Machine-learning estimates, not calculations

formula	symmetry	system	theory	remark	result
c-Si	-	palladium–carbon complex (PdSi–CSi)	ML-predicted DFT-HSE06	shallow levels aren't counted	(0/1−) level relative to the valence band maximum 0.95 eV
monoclinic InGaZnO4	P2/m	tungsten–beryllium complex (WIn–BeGa), alloy with ordered site occupancy	ML-estimated DFT-HSE06	-	pairing energy ((Be_Ga-W_In)• formed from Be_Ga′ + W_In••, positive = bound) 0.71 eV
cubic GaAs	-	vacancy–niobium complex (VAs–NbGa)	ML-predicted DFT-HSE06	shallow levels aren't counted	(2+/1+) level relative to the valence band maximum 0.2 eV
cubic MgO	Fm-3m	diffusion of interstitial antimony, rock-salt, q = +3	estimated DFT-r2SCAN	-	migration barrier 2.27 eV
wurtzite AlN	P63mc	Li on Al's site next to a vacancy of Al	ML-DFT-HSE06	-	pairing energy ((Li_Al-Va_Al)′ formed from Li_Al′ + Va_Al×, positive = bound) 0.69 eV
θ-Al2O3	C2/m	Ga on Al's site next to S on O's site	ML-DFT-HSE06	-	pairing energy (EF at midgap, positive = bound) 0.24 eV
rutile SnO2	P4_2/mnm	phosphorus–germanium complex (PO–GeSn)	estimated DFT-HSE06	shallow levels aren't counted	(1+/0) level's depth below the conduction band minimum 0.74 eV
hexagonal La2O3	P-3m1	nitrogen–aluminum complex (N_i–Al_La)	surrogate DFT-HSE06	-	pairing energy ((Al_La-N_i)′ formed from Al_La× + N_i′, positive = bound) 0.46 eV
monoclinic HfO2	P21/c	interstitial Cu next to interstitial H	estimated DFT-HSE06	shallow levels aren't counted	(0/2−) level relative to the valence band maximum 5.2 eV
cubic ZnS	F-43m	diffusion of interstitial copper, zinc-blende, q = 0	ML-predicted DFT-HSE06	-	migration barrier 0.4 eV
zinc-blende GaSb	-	lutetium–calcium complex (LuGa–CaGa)	ML-predicted DFT-HSE06	-	pairing energy ((Ca_Ga-Lu_Ga)× formed from Ca_Ga′ + Lu_Ga× + h⁺, positive = bound) 0 eV
cubic BAs	-	manganese–niobium complex (Mn_i–Nb_B)	ML-DFT-HSE06	-	pairing energy ((Nb_B-Mn_i)• formed from Nb_B× + Mn_i•, positive = bound) 0.76 eV